Surrogate-model predictions

With ML-estimated HSE, we obtain for Na on Zn's site next to interstitial Co in wurtzite ZnO (P63mc) (remark: shallow levels aren't counted) a (+1/0) thermodynamic transition level below the conduction band edge of 0.68 eV.
Calculations on the (V_Zr–F_i) defect complex in monoclinic zirconia (P2_1/c, monoclinic) with estimated HSE (remark: shallow levels aren't counted) yield a (-3/-5) thermodynamic transition level above the valence band edge of 2.71 eV.